README: all listed values are machine-learned estimates of what the stated method would give and should not be cited as calculations or measurements. Some random noise has been added.

Note on a single Mn interstitial at the Lu/SiGe(110) interface (remark: an idealized interface): interface segregation energy (lowest-energy interface site minus semiconductor bulk site) with ML-estimated r2SCAN is -2.3 eV.
Within ML-estimated r2SCAN, the best-site segregation energy for one B atom in place of a host Si atom at the junction of Ta (bcc) and Si(110) (remark: an idealized interface) comes to about -0.68 eV.
Note that the ML-estimated r2SCAN relaxed separation work (lower of the values for leaving the impurity on the film or on the substrate) for Ru(0001)/TaB(111) (CrB structure) with Cl at a coverage of 0.20 ML between film and substrate (remark: not checked against measurements) is about 1.2 J/m².
Estimated segregation energy (minimum dopant energy over interface sites minus its energy within the semiconductor) for one Pd atom in an interstitial position at the plane of contact between LaSi2 (ThSi2 type) and Ge(001) (remark: an idealized interface) (ML-estimated r2SCAN): about -2.9 eV.
Turning to substitutional Hf on the Ti site in the first coordination shell of the O monovacancy in TiO2 (I41/amd), the ML-estimated HSE06 binding energy (cost of moving the two defects far apart, all species neutral) amounts to 0.0 eV.
The ML-estimated r2SCAN result for the relaxed separation energy per unit area of Ti(0001) in contact with rutile-type ZnF2(100) across an interface containing S at 0.40 monolayer coverage (remark: not checked against measurements) is 1.9 J/m².
